Q: What does ML-r2SCAN+rVV10 with HSE06 band edges give for Sr on Ag's site in AgZnInSe3 (Cm) (remark: further charges may be stable)?
A: The transition level above valence band (+1/0) is 0.92 eV.

Q: What does ML-HSE give for a vanadium-on-iridium substitution in IrLiK₃O₄ (C2/c, monoclinic) (remark: further charges may be stable)?
A: The transition level above valence band (+1/0) is 1.27 eV.

Q: What does ML-r2SCAN with HSE06 band edges give for Ta on Ti's site in SiTiO4 (P2/c) (remark: further charges may be stable)?
A: The transition level above valence band (+1/0) is 3.70 eV.

Q: What does ML-r2SCAN+rVV10 with HSE06 band edges give for La on Sr's site in SrTe (F-43m) (remark: further charges may be stable)?
A: The transition level above valence band (+1/0) is 2.88 eV.

Task: estimate the ML-DD-RSH-CAM result for the nitrogen vacancy in ZnCa₂Li₄Si₂N₆ (C2/m, monoclinic) (remark: further charges may be stable).
Answer: transition level above valence band (+1/0) 3.99 eV

Q: What does ML-r2SCAN with HSE06 band edges give for the nitrogen vacancy in Pt₂CsN₃ (R-3m, rhombohedral) (remark: further charges may be stable)?
A: The transition level above valence band (+1/0) is 0.76 eV.

Task: estimate the ML-DD-RSH-CAM result for an aluminum-on-beryllium substitution in BeHgSe₂ (Pna2₁, orthorhombic) (remark: further charges may be stable).
Answer: transition level above valence band (+1/0) 2.28 eV

Task: estimate the ML-r2SCAN with HSE06 band edges result for Zr on La's site in LaZnAsO (P4/nmm) (remark: further charges may be stable).
Answer: transition level above valence band (+1/0) 1.20 eV